Estimates for ideal, clean interfaces

Task: estimate the ML-predicted r²SCAN+rVV10 result for a Nb4AlC3 (0001) [P6_3/mmc]/TaRu (101) [P4/mmm] stack.
Answer: work of separation per unit area 4.66 J/m²

Q: What does ML-predicted r²SCAN+rVV10 give for a LiGa (111) [Fd-3m]/Bi4Se3 (0001) [R-3m] stack?
A: The work of separation per unit area is 0.96 J/m².

Q: What does ML-predicted r²SCAN+rVV10 give for Pm-3m SmRh(110) on P6/mmm NdGa2(0001)?
A: The work of separation per unit area is 2.61 J/m².

Q: What does ML-predicted r²SCAN+rVV10 give for a W2C (101) [Pbcn]/V2O5 (001) [P2_1/m] stack (remark: this method failed a lab check: work of separation)?
A: The work of separation per unit area is 3.48 J/m².

Task: estimate the ML-predicted r²SCAN+rVV10 result for Cmmm Ta5B6(010) on P42/mnm IrO2(100).
Answer: work of separation per unit area 4.13 J/m²

Q: What does ML-predicted r²SCAN+rVV10 give for an Yb (111) [Fm-3m]/SiO2 (01-11) [P3_221] stack (remark: this method failed a lab check: work of separation)?
A: The work of separation per unit area is 2.33 J/m².

Q: What does ML-predicted r²SCAN+rVV10 give for an YAg (110) [Pm-3m]/ScS (100) [Fm-3m] stack?
A: The work of separation per unit area is 1.17 J/m².

Q: What does ML-predicted r²SCAN+rVV10 give for Pm-3m TmTl(110) on Cmc21 Gd3GaO6(110) (remark: this method failed a lab check: work of separation)?
A: The work of separation per unit area is 1.67 J/m².

Q: What does ML-predicted r²SCAN+rVV10 give for an Ac (111) [Fm-3m]/Ta (100) [Im-3m] stack?
A: The work of separation per unit area is 2.51 J/m².

Task: estimate the ML-predicted r²SCAN+rVV10 result for an YH2 (111) [Fm-3m]/CoSi2 (111) [Fm-3m] stack.
Answer: work of separation per unit area 2.75 J/m²

Task: estimate the ML-predicted r²SCAN+rVV10 result for a Ti8C5 (01-12) [R-3m]/BaSnO3 (100) [Pm-3m] stack (remark: this method failed a lab check: work of separation).
Answer: work of separation per unit area 3.41 J/m²

Q: What does ML-predicted r²SCAN+rVV10 give for I4/mmm WSi2(001) on P63mc ZnS(10-10) (remark: this method failed a lab check: work of separation)?
A: The work of separation per unit area is 1.15 J/m².

Task: estimate the ML-predicted r²SCAN+rVV10 result for a NbO (100) [Pm-3m]/SrMg2N2 (0001) [P-3m1] stack (remark: this method failed a lab check: work of separation).
Answer: work of separation per unit area 2.01 J/m²

Task: estimate the ML-predicted r²SCAN+rVV10 result for an Ag2F (10-10) [P-3m1]/RuP2 (101) [Pnnm] stack (remark: this method failed a lab check: work of separation).
Answer: work of separation per unit area 1.79 J/m²

Task: estimate the ML-predicted r²SCAN+rVV10 result for a HoTl (100) [Pm-3m]/V3B4 (001) [Immm] stack.
Answer: work of separation per unit area 3.53 J/m²

Task: estimate the ML-predicted r²SCAN+rVV10 result for an YAg (110) [Pm-3m]/Cu2ZnSiTe4 (001) [I-42m] stack (remark: this method failed a lab check: work of separation).
Answer: work of separation per unit area 1.5 J/m²

Task: estimate the ML-predicted r²SCAN+rVV10 result for a ScGe (001) [Cmcm]/Li (100) [Im-3m] stack.
Answer: work of separation per unit area 1.45 J/m²

Q: What does ML-predicted r²SCAN+rVV10 give for a Nb2AlC (0001) [P6_3/mmc]/SrAg5 (0001) [P6/mmm] stack?
A: The work of separation per unit area is 2.95 J/m².

Task: estimate the ML-predicted r²SCAN+rVV10 result for a NiSi (111) [Pnma]/BiCuS2 (001) [Pnma] stack (remark: this method failed a lab check: work of separation).
Answer: work of separation per unit area 1.69 J/m²

Q: What does ML-predicted r²SCAN+rVV10 give for a TiO (001) [C2/m]/CaMg2Sb2 (0001) [P-3m1] stack (remark: this method failed a lab check: work of separation)?
A: The work of separation per unit area is 1.16 J/m².

Task: estimate the ML-predicted r²SCAN+rVV10 result for an YAlO3 (001) [Pnma]/YCrO3 (100) [Pnma] stack.
Answer: work of separation per unit area 3.68 J/m²

Task: estimate the ML-predicted r²SCAN+rVV10 result for the interface between Pt (111) and Ta2C (01−12) (remark: this method has passed no lab check, and failed one on pairs that react).
Answer: interface separation energy 5.04 J/m²

Q: What does ML-predicted r²SCAN+rVV10 give for a TaSi2 (0001) [P6_422]/SrSnO3 (010) [Pnma] stack (remark: this method failed a lab check: work of separation)?
A: The work of separation per unit area is 2.38 J/m².

Task: estimate the ML-predicted r²SCAN+rVV10 result for a Co (0001) [P6_3/mmc]/Ca2PI (10-14) [R-3m] stack (remark: this method failed a lab check: work of separation).
Answer: work of separation per unit area 1.56 J/m²

Q: What does ML-predicted r²SCAN+rVV10 give for a Pt3Ge2 (001) [Pnma]/ZnS (10-10) [P6_3mc] [4H polytype] stack (remark: this method failed a lab check: work of separation)?
A: The work of separation per unit area is 0.94 J/m².

Task: estimate the ML-predicted r²SCAN+rVV10 result for a LiPb (01-12) [R-3m]/AlF3 (01-12) [R-3c] stack (remark: this method failed a lab check: work of separation).
Answer: work of separation per unit area 0.68 J/m²

Q: What does ML-predicted r²SCAN+rVV10 give for a TaS2 (0001) [P6_3/mmc]/W (110) [Pm-3n] stack?
A: The work of separation per unit area is 2.47 J/m².

Q: What does ML-predicted r²SCAN+rVV10 give for a Ta (100) [Im-3m]/TbNiSb (100) [F-43m] stack (remark: this method failed a lab check: work of separation)?
A: The work of separation per unit area is 3.25 J/m².

Q: What does ML-predicted r²SCAN+rVV10 give for P63cm YInO3(10-10) on Pnnm RuAs2(101)?
A: The work of separation per unit area is 1.49 J/m².

Task: estimate the ML-predicted r²SCAN+rVV10 result for the interface between Sn (100) and YPO4 (100) (remark: this method failed a lab check: a work of adhesion's change between two substrates).
Answer: interface separation energy 0.47 J/m²

Q: What does ML-predicted r²SCAN+rVV10 give for a TmAu (100) [Pm-3m]/AlInN2 (100) [Pmc2_1] [wurtzite (11-20)] stack (remark: this method failed a lab check: work of separation)?
A: The work of separation per unit area is 3.05 J/m².

Task: estimate the ML-predicted r²SCAN+rVV10 result for P-6m2 MoP(10-10) on Fd-3m LaNi2(100).
Answer: work of separation per unit area 3.36 J/m²